an ML model of a dielectric-dependent hybrid+SOC predicts that a β-In0.5Al0.5GaO3/β-Al0.25In0.25Ga1.5O3 heterostructure on β-AlIn0.25Ga0.75O3(001) (remark: this method failed a lab check) has a VBM of β-Al0.5In0.5GaO3 relative to β-Al0.25In0.25Ga1.5O3 of 0.2 eV.
an ML model of a dielectric-dependent hybrid+SOC gives a PbZrO3/Ca0.5Ba0.5TiO3 heterostructure on BiScO3(001) (remark: this method failed a lab check) a VBM of PbZrO3 relative to Ba0.5Ca0.5TiO3 of 0.6 eV.
an ML model of a dielectric-dependent hybrid+SOC gives a SrTi0.75Sn0.25O3/Sr0.5Ba0.5TiO3 heterostructure on Ba0.5Pb0.5TiO3(001) (remark: this method failed a lab check) a VBM of SrSn0.25Ti0.75O3 relative to Ba0.5Sr0.5TiO3 of -0.3 eV.
an ML model of a dielectric-dependent hybrid+SOC predicts that a BiSc0.25Al0.75O3/CaGe0.25Sn0.75O3 heterostructure on CaTiO3(001) (remark: this method failed a lab check) has a VBM of BiAl0.75Sc0.25O3 relative to CaSn0.75Ge0.25O3 of 1.7 eV.
an ML model of a dielectric-dependent hybrid+SOC gives a Ba0.5Sr0.5Hf0.25Ti0.75O3/BiSc0.75Ga0.25O3 heterostructure on SrTiO3(001) (remark: this method failed a lab check) a VBM of Ba0.5Sr0.5Hf0.25Ti0.75O3 relative to BiGa0.25Sc0.75O3 of -1.0 eV.
an ML model of a dielectric-dependent hybrid+SOC gives a β-Ga1.5In0.5O3/β-Ga2O3 heterostructure on β-Ga2O3(−201) (remark: this method failed a lab check) a VBM of β-In0.5Ga1.5O3 relative to β-Ga2O3 of 0.3 eV.
an ML model of a dielectric-dependent hybrid+SOC gives a β-Al0.25In0.5Ga1.25O3/β-AlGa0.75In0.25O3 heterostructure on β-Al1.25Ga0.75O3(001) (remark: this method failed a lab check) a VBM of β-Al0.25In0.5Ga1.25O3 relative to β-AlIn0.25Ga0.75O3 of 0.4 eV.
an ML model of a dielectric-dependent hybrid+SOC gives a β-Ga1.75Al0.25O3/β-Ga2O3 heterostructure on β-Sc2O3(−201) (remark: this method failed a lab check) a VBM of β-Al0.25Ga1.75O3 relative to β-Ga2O3 of 0.0 eV.
an ML model of a dielectric-dependent hybrid+SOC gives a LaInO3/Pb0.5Sr0.5HfO3 heterostructure on PrScO3(001) (remark: this method failed a lab check) a VBM of LaInO3 relative to Sr0.5Pb0.5HfO3 of -0.5 eV.
an ML model of a dielectric-dependent hybrid+SOC predicts that a KSb0.5Ta0.5O3/BaTi0.75Zr0.25O3 heterostructure on SrZr0.5Hf0.5O3(001) (remark: this method failed a lab check) has a VBM of KTa0.5Sb0.5O3 relative to BaZr0.25Ti0.75O3 of -0.4 eV.
an ML model of a dielectric-dependent hybrid+SOC predicts that a BaTi0.5Sn0.5O3/LaSc0.75Al0.25O3 heterostructure on GdScO3(001) (remark: this method failed a lab check) has a VBM of BaSn0.5Ti0.5O3 relative to LaAl0.25Sc0.75O3 of -0.3 eV.
an ML model of a dielectric-dependent hybrid+SOC predicts that a La0.5Bi0.5Al0.75Sc0.25O3/SrTi0.5Sn0.5O3 heterostructure on K0.5Ag0.5NbO3(001) (remark: this method failed a lab check) has a VBM of La0.5Bi0.5Al0.75Sc0.25O3 relative to SrSn0.5Ti0.5O3 of 0.6 eV.
an ML model of a dielectric-dependent hybrid+SOC predicts that a PbHfO3/Ba0.5Sr0.5Zr0.75Sn0.25O3 heterostructure on LaSc0.25In0.75O3(001) (remark: this method failed a lab check) has a VBM of PbHfO3 relative to Ba0.5Sr0.5Zr0.75Sn0.25O3 of 1.2 eV.
an ML model of a dielectric-dependent hybrid+SOC gives a β-AlGa0.5In0.5O3/β-AlGaO3 heterostructure on β-Al0.5In0.25Ga1.25O3(001) (remark: this method failed a lab check) a VBM of β-AlIn0.5Ga0.5O3 relative to β-AlGaO3 of 0.1 eV.
an ML model of a dielectric-dependent hybrid+SOC predicts that a Ba0.5Pb0.5Hf0.25Sn0.75O3/LaScO3 heterostructure on SrSn0.75Ti0.25O3(001) (remark: this method failed a lab check) has a VBM of Ba0.5Pb0.5Hf0.25Sn0.75O3 relative to LaScO3 of 0.1 eV.
an ML model of a dielectric-dependent hybrid+SOC gives a Bi0.5La0.5ScO3/LaScO3 heterostructure on LaAl0.75Y0.25O3(001) (remark: this method failed a lab check) a VBM of La0.5Bi0.5ScO3 relative to LaScO3 of 0.9 eV.
an ML model of a dielectric-dependent hybrid+SOC gives a Ba0.5Pb0.5Zr0.5Sn0.5O3/NaSb0.5Ta0.5O3 heterostructure on BaSnO3(001) (remark: this method failed a lab check) a VBM of Ba0.5Pb0.5Zr0.5Sn0.5O3 relative to NaTa0.5Sb0.5O3 of 0.5 eV.
an ML model of a dielectric-dependent hybrid+SOC predicts that NaNbO3/YInO3 on LaInO3(001) (remark: this method failed a lab check) has a VBM of NaNbO3 relative to YInO3 of 0.2 eV.
an ML model of a dielectric-dependent hybrid+SOC gives a CaSnO3/CaGeO3 heterostructure on BiIn0.75Lu0.25O3(001) (remark: this method failed a lab check) a VBM of CaSnO3 relative to CaGeO3 of -0.6 eV.
an ML model of a dielectric-dependent hybrid+SOC predicts that a SrSnO3/BiLu0.75In0.25O3 heterostructure on SrZr0.75Ge0.25O3(001) (remark: this method failed a lab check) has a VBM of SrSnO3 relative to BiIn0.25Lu0.75O3 of -1.6 eV.
an ML model of a dielectric-dependent hybrid+SOC gives a β-Al0.5In0.25Ga1.25O3/β-Al1.25In0.5Ga0.25O3 heterostructure on β-Ga2O3(001) (remark: this method failed a lab check) a VBM of β-Al0.5In0.25Ga1.25O3 relative to β-Al1.25In0.5Ga0.25O3 of 0.2 eV.
an ML model of a dielectric-dependent hybrid+SOC gives a BaTi0.25Hf0.75O3/PbHfO3 heterostructure on PbHf0.75Sn0.25O3(001) (remark: this method failed a lab check) a VBM of BaHf0.75Ti0.25O3 relative to PbHfO3 of -0.9 eV.
an ML model of a dielectric-dependent hybrid+SOC predicts that a PbTi0.75Zr0.25O3/SrGe0.5Sn0.5O3 heterostructure on GdScO3(001) (remark: this method failed a lab check) has a VBM of PbZr0.25Ti0.75O3 relative to SrSn0.5Ge0.5O3 of 1.3 eV.
an ML model of a dielectric-dependent hybrid+SOC predicts that K0.5Na0.5TaO3/SrHf0.25Ti0.75O3 on CaTiO3(001) (remark: this method failed a lab check) has a VBM of K0.5Na0.5TaO3 relative to SrHf0.25Ti0.75O3 of -0.3 eV.
an ML model of a dielectric-dependent hybrid+SOC predicts that a Pb0.5Ca0.5TiO3/Ag0.5K0.5TaO3 heterostructure on SrTiO3(001) (remark: this method failed a lab check) has a VBM of Ca0.5Pb0.5TiO3 relative to K0.5Ag0.5TaO3 of 1.1 eV.
an ML model of a dielectric-dependent hybrid+SOC predicts that a β-Ga1.75In0.25O3/β-Ga0.75Al1.25O3 heterostructure on β-AlGaO3(001) (remark: this method failed a lab check) has a VBM of β-In0.25Ga1.75O3 relative to β-Al1.25Ga0.75O3 of 0.3 eV.
an ML model of a dielectric-dependent hybrid+SOC predicts that a β-Ga1.75Al0.25O3/β-Ga2O3 heterostructure on β-Al0.75In0.5Ga0.75O3(001) (remark: this method failed a lab check) has a VBM of β-Al0.25Ga1.75O3 relative to β-Ga2O3 of 0.0 eV.
an ML model of a dielectric-dependent hybrid+SOC predicts that a β-Al1.5In0.25Ga0.25O3/β-Al1.25In0.5Ga0.25O3 heterostructure on β-Al0.5In0.25Ga1.25O3(010) (remark: this method failed a lab check) has a VBM of β-Al1.5In0.25Ga0.25O3 relative to β-Al1.25In0.5Ga0.25O3 of 0.0 eV.
an ML model of a dielectric-dependent hybrid+SOC gives SrZrO3/Sr0.5Pb0.5HfO3 on BiYO3(001) (remark: this method failed a lab check) a VBM of SrZrO3 relative to Sr0.5Pb0.5HfO3 of -1.1 eV.
an ML model of a dielectric-dependent hybrid+SOC predicts that a KSb0.5Ta0.5O3/KNb0.75Ta0.25O3 heterostructure on SrTiO3(001) (remark: this method failed a lab check) has a VBM of KTa0.5Sb0.5O3 relative to KTa0.25Nb0.75O3 of -0.5 eV.
an ML model of a dielectric-dependent hybrid+SOC predicts that a SrZrO3/Ba0.5Pb0.5Hf0.75Sn0.25O3 heterostructure on K0.5Ag0.5SbO3(001) (remark: this method failed a lab check) has a VBM of SrZrO3 relative to Ba0.5Pb0.5Hf0.75Sn0.25O3 of -0.8 eV.
an ML model of a dielectric-dependent hybrid+SOC predicts that an AgNbO3/Pb0.5Ba0.5TiO3 heterostructure on YScO3(001) (remark: this method failed a lab check) has a VBM of AgNbO3 relative to Ba0.5Pb0.5TiO3 of -0.1 eV.